Rough figures, taken from calculations and perturbed at random

Q: What does approximate HSE06 give for the C_Si-H_i complex in silicon?
A: The stabilization energy of the pair in C_Si(0) + H_i(-1) → C_Si–H_i(-1) is 0.63 eV.

Q: What does approximate HSE06 give for Be on Ga's site next to a vacancy of Ga in CuAu-I ordered InGaAs2 (an ordered alloy) (remark: Be_Ga–v_Ga(-1) can rearrange into a lower defect; Be_Ga–v_Ga can rearrange into a lower defect)?
A: The depth of the -1/-2 level below the CBM is 0.02 eV.

Task: estimate the approximate HSE06 result for the Ge_Si-P_Si pair in β-Si3N4 (remark: Ge_Si–P_Si(-3) has rearranged away from the named sites; some electrons of Ge_Si–P_Si(-3) may be the host's own).
Answer: binding energy (positive if they attract) (Ge_Si(-2) + P_Si(-1) → Ge_Si–P_Si(-3)) -0.85 eV

Q: What does approximate r2SCAN give for interstitial H atoms in fcc Rh?
A: The migration barrier (in all three dimensions) is 0.26 eV.

Q: What does approximate HSE06 give for an extra, interstitial Cu atom beside Al replacing a Hf atom in monoclinic HfO2 (P21/c)?
A: The binding energy of the -2 complex is 0.47 eV.

Task: estimate the approximate HSE06 result for the V_O-V_Si pair in orthorhombic Si2N2O (remark: the host may rearrange around v_O–v_Si(+2); a lower state of v_O–v_Si(+2) may be missing).
Answer: ε(+2/0) above the valence band maximum 1.94 eV

Task: estimate the approximate r2SCAN result for S migration by the vacancy mechanism in AlAs (F-43m) (zinc-blende, on As's site, paired with a vacancy of As, charge -2).
Answer: kinetic barrier to long-range diffusion (in all three dimensions) 2.84 eV

Task: estimate the approximate HSE06 result for Al on Si's site next to B on Si's site in 4H-SiC.
Answer: reaction energy gain for Al_Si(0) + B_Si(0) → Al_Si–B_Si(0) 0.83 eV